Estimated by a model fitted to DFT

Compound  Functional  Remark  Result
ZrAl₃(001) with a Ho(101̄0) overlayer  estimated r2SCAN+rVV10  -  separation work 2.9 J m⁻²
YGe₃(010) with an Al(111) overlayer  estimated r2SCAN+rVV10  -  separation work 1.89 J m⁻²
Nb₂Se₉(010) with a CrO₂(110) overlayer  estimated r2SCAN+rVV10  this method failed a lab check: work of separation  separation work 1 J m⁻²
Nb₄AlC₃(0001) with a ZrMo₂(111) overlayer  estimated r2SCAN+rVV10  -  separation work 5.6 J m⁻²
rhombohedral LaAlO₃(011̄2) with a Bi(0001) overlayer  estimated r2SCAN+rVV10  this method failed a lab check: work of separation  separation work 0.58 J m⁻²
ZrH₂(101) with a Rh(111) overlayer  estimated r2SCAN+rVV10  -  separation work 3.71 J m⁻²
BaMoO₃(111) with a Pt₂Ge(112̄1) overlayer  estimated r2SCAN+rVV10  -  separation work 3.1 J m⁻²
CuAlSe₂(110) with a SrHg(100) overlayer  estimated r2SCAN+rVV10  this method failed a lab check: work of separation  separation work 1.45 J m⁻²
NiAl(110)/In₂O₃(110) (bixbyite type) interface  estimated r2SCAN+rVV10  this method failed a lab check: a work of adhesion's change between two substrates  ideal work of separation (W_sep) 1.93 J m⁻²
BaO(100) with a LaRh(111) overlayer  estimated r2SCAN+rVV10  this method failed a lab check: work of separation  separation work 0.85 J m⁻²
ilmenite-type CaSnO₃(011̄2) with a CdGeAs₂(100) overlayer  estimated r2SCAN+rVV10  -  separation work 1.24 J m⁻²
I4/m Ti4O5(100) on Pm-3m VTc(100)  estimated r2SCAN+rVV10  -  separation work 4.06 J m⁻²
NbSi₂(101̄1) with a FeNi₃(100) overlayer  estimated r2SCAN+rVV10  -  separation work 4.85 J m⁻²
ThNi₂(0001) with a Ti₂AlN(0001) overlayer  estimated r2SCAN+rVV10  -  separation work 5.03 J m⁻²
P-6m2 MoP(0001) on I4/mmm OsAl2(001)  estimated r2SCAN+rVV10  this method failed a lab check: work of separation  separation work 4.32 J m⁻²
CsPbCl₃(100) with a BaMoO₃(100) overlayer  estimated r2SCAN+rVV10  this method failed a lab check: work of separation  separation work 1.27 J m⁻²